Machine-learning estimates, not calculations

ML-predicted r2SCAN+rVV10 predicts that a cubic HfC(100)/rhombohedral Y6WO12(11-20) junction (remark: this method failed a lab check: work of separation) has a work of separation of 1 J m-2.